Surrogate-model predictions for materials that may not exist (not first-principles results).

compound & space group & functional & estimated band gap E$_g$ [eV] \\
\hline
orthorhombic B$_2$Li$_2$Na$_2$O$_5$ & #63 & ML-HSE06 & 6.07 \\
tetragonal CaPa$_2$Pd$_2$Se$_{10}$ & #93 & ML-HSE06 & 0.60 \\
cubic copper tantalum telluride & #215 & ML-HSE06 with spin-orbit coupling & 1.58 \\
Li4LuMgP3 & R3m & ML-DD-RSH-CAM with spin-orbit coupling & 1.44 \\
tetragonal AlCa$_2$NRu & #123 & ML-HSE06 & 0.00 \\
Cs7TlSbTe4F23 & P1 & ML-HSE06 & 3.15 \\
triclinic AgRb$_2$S$_4$Sb & #2 & an ML model of an optimally tuned hybrid with spin-orbit coupling & 3.31 \\
CaTaVCu8S10 & P-4m2 & ML-HSE06 & 2.05 \\
orthorhombic Cu$_2$GeNiO$_5$ & #25 & ML-HSE06 & 2.92 \\
Cs3SeI & P4/nmm & ML-HSE06 & 2.62 \\
orthorhombic CrOPtS & #65 & ML-HSE06 & 0.00 \\
triclinic AsCdGePZn & #1 & ML-HSEsol & 0.42 \\
tetragonal AsCa$_3$N$_2$SbSr$_3$ & #129 & ML-HSE06 & 0.97 \\
FrBiTe$_2$O$_8$ & #6 & ML-HSE06 & 2.82 \\
Br2Se2S & I41/acd & an ML model of an optimally tuned hybrid with spin-orbit coupling & 2.69 \\
monoclinic CdFeLuO$_4$ & #10 & ML-HSE06 & 3.23 \\
Sr2HfSe4 & Pbca & ML-HSE06 & 1.93 \\
monoclinic O$_6$P$_2$Ru & #15 & ML-GW (G₀W₀@r2SCAN) & 3.99 \\
monoclinic Te$_6$TiZr & #6 & ML-HSE06 & 0.00 \\
rhombohedral In$_2$MnO$_6$Pt & #146 & ML-HSE06 & 2.29 \\
orthorhombic Cs$_6$O$_{15}$Si$_2$Ti$_4$ & #62 & ML-HSE06 & 5.41 \\
In3GaO6 & R3 & ML-HSE06 & 2.99 \\
Zr3PtO7 & P21/m & ML-HSE06 & 2.88 \\
tetragonal Cs$_2$F$_5$KORu & #107 & ML-HSE06 & 2.80 \\
trigonal Na$_6$O$_{13}$Si$_2$Ti$_3$ & #154 & ML-DD-r2SCANH with spin-orbit coupling & 7.41 \\
hexagonal ruthenium nitride & #187 & ML-HSE06 & 0.00 \\
triclinic H$_4$KNa$_2$RbSe$_4$ & #1 & ML-HSE06 & 3.68 \\
tetragonal Cs$_2$O$_2$Pt & #139 & ML-HSE06 & 2.81 \\
orthorhombic Ce$_2$CsS$_6$ & #38 & ML-HSE06 & 0.25 \\
triclinic Cd$_3$Li$_6$MgO$_{12}$Sb$_2$ & #2 & ML-HSE06 & 3.74 \\
tetragonal F$_6$NaNiTl & #102 & ML-HSE06 & 3.89 \\
tetragonal Ba$_{12}$O$_{20}$Ra & #139 & ML-HSE06 & 3.14 \\